- Mg2Pd3NiSb4 [P-4m2, No. 115]: ML-r²SCAN+rVV10 lowest plasmon energy ħω_pl 15 eV
- Ca2LaTiBiO7 [Imma, No. 74]: ML-DFT (r2SCAN) r2SCAN-calculated gap in the absence of spin-orbit effects 2.6 eV
- Ba2CoFe [R3m, No. 160]: ML-DFT (r2SCAN) net spin moment 0.00 μ_B/atom
- NaH2AsO4 [Pna21]: ML-DFT (r2SCAN) highest polar LO phonon frequency 2953 cm-1
- Na2KAg3P2 [C2/m]: ML-r²SCAN + SOC hole-band spin splitting 0.0 meV
- AgGeAsS [R3m, No. 160]: ML-DFT (r2SCAN) electronic zero-frequency reflectivity R(0) 0.30
- YInO3 [C2/c, No. 15]: ML-DFT (r2SCAN) position of the strongest infrared absorption band 362 cm-1
- ordered In0.5Ga0.5As [P-4m2, No. 115], antisite arsenic on the gallium sublattice (As_Ga), in the growth that favours it most: ML-r²SCAN+rVV10 with HSE06 band edges (remark: further charges may be stable) formation energy (charge +1, Fermi level at VBM) 0.9 eV
- Al0.4375Ga0.5625As/GaAs on InP(110): ML-HSE06 + SOC predicted E_g(Al0.4375Ga0.5625As) 1.1 eV
- Ni3Ir6Au [P4/nmm]: ML-DFT (r2SCAN) magnitude of the spin polarization at the Fermi level 2 %
- ordered Ba0.75Ca0.25S [Cmmm, No. 65]: ML-r²SCAN+rVV10 shifted to the HSE06 gap Abbe coefficient 14
- Ca2Co4Ge3Si [P4mm, No. 99]: ML-DFT (r2SCAN) charge-current spin polarization P_j 20 %
- ordered Mg0.5Cd0.5Te [R3m, No. 160]: ML-DFT (r2SCAN) maximum piezoelectric strain constant in shear 6 pC/N
- LaYHf3MnNi4 [P-4m2, No. 115]: ML-DFT (r2SCAN) elastic stiffness constant C11 172 GPa
- face-centered cubic Au (100)/α-SeO2 (100) stack: ML-r²SCAN+rVV10 with HSE06 band edges (remark: this method failed a lab check) p-type Schottky barrier height 4.1 eV
- UAsS [P4/nmm, No. 129]: ML-DFT (r2SCAN) luminous transmittance of a 10 nm thick film 55 %
- BaCuZnMn [R3m, No. 160]: ML-DFT (r2SCAN) wavelength of the reflectance dip 436 nm
- HoRhGe5 [P4/mmm, No. 123]: ML-DFT (r2SCAN) avg. Im ε_inter for λ from 800 to 2500 nm 47
- GeCuCrF6 [C2/c, No. 15]: ML-r²SCAN+U d(log moment)/d(log volume) 0.0
- PbMg(SO4)(OH)2 [P2_1/m, No. 11]: ML-r²SCAN+rVV10 elastic stiffness constant C11 103 GPa
- AuZn2In [Pmmn, No. 59]: ML-r²SCAN+rVV10 atomization energy per atom with SOC 2.5 eV/atom
- CrTaO4 [P2/c]: ML-DFT (r2SCAN) modulus of elasticity in tension 269 GPa
- SrCu3Sn2 [C2/m, No. 12]: ML-DFT (r2SCAN) absorptive part of the interband relative permittivity at 1.5 eV 16
- Cr4Ga [I4/m, No. 87]: ML-DFT (r2SCAN) absorptive part of the interband relative permittivity at 3 eV 23
- hexagonal YH3 [P-3c1, No. 165]: ML-DFT (r2SCAN) absorption cross section per unit volume of a small sphere in water from 700 to 1350 nm 0.63 μm²/μm³
- CsMgBe3F9 [P-6c2]: ML-DFT (r2SCAN) valence-band hole effective mass within the ab plane 25 mₑ
- Ag4GeSb3Te8 [R-3m, No. 166]: ML-r²SCAN+rVV10 cohesive energy per atom 2.9 eV/atom
- ScMnVSe4 [Pnma], at 300 K: ML-DFT (r2SCAN) ρc_v 1.8 MJ/(m³ K)
- Y2FeIrZn [Imm2, No. 44]: ML-DFT (r2SCAN) optical dielectric constant (real part, 633 nm) 0
- Ag6Ni2Al [P2_1/c, No. 14]: ML-DFT (r2SCAN) lowest plasmon energy ħω_pl 9 eV
- Sc3Ti6Ga6Cu4Rh4 [P-6m2, No. 187]: ML-DFT (r2SCAN) absorptive part of the interband relative permittivity at 2 eV 24
- ScNbO4 [P2/c]: ML-r²SCAN + SOC E_g (r2SCAN+SOC) 4.0 eV